Ra₂MnTeO₆ (Fm3̄m, cubic) was studied in ML-r2SCAN+U, where its hole DOS effective mass equals 4 m₀.

Within ML-DFT (r2SCAN), La₂NiPd₃P₄ (P4̄m2, tetragonal) is found to have an ω_p,min of 2.6 eV.

Within ML-DFT (r2SCAN), CsGdBeTe₃ (Cmcm, orthorhombic) is found to have a density ρ of 5.3 g/cm³.

ZnAu₂Se₂S₂O₁₆ (P1̄, triclinic) was studied in ML-hybrid DFT (HSE06), where its refractive index equals 1.8.

Tl₂Ga₁₃ (R3m, rhombohedral) was studied in ML-DFT (r2SCAN), where its E_coh equals 2.6 eV/atom.

amorphous Si₀.₉₃Zr₀.₀₇O₀.₈₅₈N₀.₇₆₁ was studied in ML-r2SCAN with HSE06's shift (remark: a learned potential made the glass; this method failed a lab check), where its n(633 nm) equals 1.81.

LaCrSeS₆ (P3̄1c, trigonal) was studied in ML-r2SCAN+U, where its F_vib including zero-point energy at 298 K equals -5 meV/atom.

Within ML-hybrid DFT (HSE06), tetragonal MnSiO₃ garnet is found to have a maximum local magnetic moment of 4 μ_B.